Machine-learning estimates, not calculations

hexagonal ZrNi3(0001) on top of orthorhombic lead bromide (001)
functional: ML-predicted r²SCAN+rVV10
remark: this method failed a lab check: work of separation
work of separation: 1.34 J/m²

Fm-3m Pd(100) on Pm-3m ScPt3(100)
functional: ML-predicted r²SCAN+rVV10
work of separation: 4.89 J/m²

hexagonal titanium(10-11) on top of tetragonal Ba2ZrO4(110)
functional: ML-predicted r²SCAN+rVV10
remark: this method failed a lab check: work of separation
work of separation: 1.91 J/m²

cubic tantalum nitride (100) on top of tetragonal Cu2ZnSiTe4(001)
functional: ML-predicted r²SCAN+rVV10
remark: this method failed a lab check: work of separation
work of separation: 1.06 J/m²

Fd-3m YRh2(111) on Fm-3m Co2MnSi(111)
functional: ML-predicted r²SCAN+rVV10
work of separation: 3.7 J/m²

hexagonal vanadium diboride (10-11) on top of tetragonal Sr2ZnN2(001)
functional: ML-predicted r²SCAN+rVV10
remark: this method failed a lab check: work of separation
work of separation: 1.11 J/m²

bcc sodium(110) on top of cubic hafnium dodecaboride (110)
functional: ML-predicted r²SCAN+rVV10
work of separation: 1.97 J/m²

bcc tantalum(110) on top of monoclinic Lu2WO6(001)
functional: ML-predicted r²SCAN+rVV10
remark: this method failed a lab check: work of separation
work of separation: 2.82 J/m²

orthorhombic ScAlN2(010) [wurtzite (10-10)] on top of TiSi2-type RuAl2(001)
functional: ML-predicted r²SCAN+rVV10
work of separation: 2.23 J/m²

cubic lithium antimonide (110) on top of cubic ceria(110)
functional: ML-predicted r²SCAN+rVV10
work of separation: 1.58 J/m²

Fd-3m Si(111) on Fm-3m NaI(100)
functional: ML-predicted r²SCAN+rVV10
work of separation: 0.55 J/m²

fcc copper(100) on top of trigonal samarium oxysulfide (01-11)
functional: ML-predicted r²SCAN+rVV10
remark: this method failed a lab check: work of separation
work of separation: 1.07 J/m²

iron(110)/hafnium oxide (001) (tetragonal zirconia type)
functional: ML-predicted r²SCAN+rVV10
remark: this method failed a lab check: a work of adhesion's change between two substrates
work of separation: 1.76 J/m²

cubic CoGa(110) on top of bcc tungsten(111)
functional: ML-predicted r²SCAN+rVV10
work of separation: 4.08 J/m²

trigonal silicon ditelluride (0001) on top of orthorhombic palladium monogermanide (111)
functional: ML-predicted r²SCAN+rVV10
work of separation: 1.12 J/m²

cubic indium antimonide (111)A on top of orthorhombic barium carbonate (100)
functional: ML-predicted r²SCAN+rVV10
work of separation: 0.45 J/m²

cubic TbHg(100) on top of tetragonal Zr3Te(100)
functional: ML-predicted r²SCAN+rVV10
work of separation: 2.54 J/m²

hexagonal dihafnium sulfide (0001) on top of L12 ThRh3(111)
functional: ML-predicted r²SCAN+rVV10
work of separation: 4.61 J/m²

Pm-3m VRh3(111) on P212121 BeO2H2(101)
functional: ML-predicted r²SCAN+rVV10
remark: this method failed a lab check: work of separation
work of separation: 0.82 J/m²

rhenium(0001)/Fe2P-structured palladium silicide (0001)
functional: ML-predicted r²SCAN+rVV10
remark: this method has passed no lab check, and failed one on pairs that react
work of separation: 3.62 J/m²

A15 trichromium silicide (100) on top of tetragonal titanium aluminide (110)
functional: ML-predicted r²SCAN+rVV10
work of separation: 3.8 J/m²

Fm-3m RbI(100) on P63/mmc Li3P(0001)
functional: ML-predicted r²SCAN+rVV10
work of separation: 0.27 J/m²

orthorhombic Ti9Se2(010) on top of kagome CoSn(0001)
functional: ML-predicted r²SCAN+rVV10
work of separation: 3.06 J/m²

bcc molybdenum(110) on top of orthorhombic GaO2H(100)
functional: ML-predicted r²SCAN+rVV10
remark: this method failed a lab check: work of separation
work of separation: 1.38 J/m²

cubic FeCo(110) on top of tetragonal tin dioxide (100)
functional: ML-predicted r²SCAN+rVV10
remark: this method failed a lab check: work of separation
work of separation: 2.73 J/m²

rhombohedral RbTbS2(10-11) on top of cubic germanium(100)
functional: ML-predicted r²SCAN+rVV10
work of separation: 0.7 J/m²

tetragonal zirconium monosulfide (001) on top of cubic cadmium selenide (110)
functional: ML-predicted r²SCAN+rVV10
remark: this method failed a lab check: work of separation
work of separation: 0.48 J/m²

cubic cesium hexachlorostannate (100) on top of cubic yttrium nitride (100)
functional: ML-predicted r²SCAN+rVV10
work of separation: 0.18 J/m²

cubic PdCu3(111) on top of cubic LuMg(100)
functional: ML-predicted r²SCAN+rVV10
work of separation: 3.4 J/m²

tetragonal V8N(110) on top of cubic barium stannate (100)
functional: ML-predicted r²SCAN+rVV10
remark: this method failed a lab check: work of separation
work of separation: 3.55 J/m²

cobalt(0001)/Sr-terminated orthorhombic perovskite-structured strontium zirconate (101)
functional: ML-predicted r²SCAN+rVV10
remark: this method failed a lab check: a work of adhesion's change between two substrates
work of separation: 1.38 J/m²

I4/mcm Fe2B(101) on Pm-3n V3Sb(100)
functional: ML-predicted r²SCAN+rVV10
work of separation: 4.01 J/m²